ML-r2SCAN+rVV10 gives Ac and As on each other's sites in AcCdAsSe (I-4m2) (charge: 0) a formation energy of a close antisite pair of 4.26 eV. ML-r2SCAN+U predicts that Rb and Fe on each other's sites in Rb2FeP2O6 (C2/m) (charge: 0) has a formation energy of a close antisite pair of 2.41 eV. ML-r²SCAN gives the Li–Cu exchange defect in lithium copper zirconium selenide LiCuZrSe3 (P21/m, #11) (charge: 0) a formation energy of a close antisite pair of 0.57 eV. ML-r²SCAN predicts that the La–Ta exchange defect in LaTaSi5Se6O8 (P2, #3) (charge: 0) has a formation energy of a close antisite pair of 3.68 eV. ML-r²SCAN gives the V–Pd exchange defect in Ti-V-Pd compound Ti3VPd (P63/mmc, #194) (charge: 0) a formation energy of a close antisite pair of 0.34 eV. ML-r2SCAN+rVV10 gives the Al–Te exchange defect in AlTe (aluminum monotelluride) (P63/mmc, #194) (charge: 0) a formation energy of a close antisite pair of 3.76 eV. ML-r²SCAN gives the Li–Al exchange defect in gamma-lithium aluminate (charge: 0) a formation energy of a close antisite pair of 2.01 eV. ML-r²SCAN predicts that the Cu–Au exchange defect in Au-Cu compound AuCu2 (P63/mmc, #194) (charge: 0) has a formation energy of a close antisite pair of 0.20 eV.